Surrogate-model predictions (not simulated directly)

Compound & Space group & Case & Method & Remark & Result \\
\hline
triclinic Cs2GeSe3 & P-1 & Al_{Ge} center & ML-HSE & further charges may be stable & (+/0) charge transition level above the VBM 0.55 eV \\
Al0.75Ga0.25As0.25Sb0.75/In0.9375Ga0.0625As on InAs0.6875P0.3125(001) & - & - & ML-HSE06 + spin-orbit coupling & this method failed a lab check & VBO (Al0.75Ga0.25As0.25Sb0.75 relative to In0.9375Ga0.0625As) 0.19 eV \\
baddeleyite-structured ZrO2 (111)–Li (110) interface & - & - & ML-r2SCAN+rVV10 & this method failed a lab check & work of separation (WoS) 1.20 J/m^2 \\
Na2AgNbS4 & Fddd & Nb on Ag's site & ML-HSE & further charges may be stable & (+/0) charge transition level above the VBM 1.24 eV \\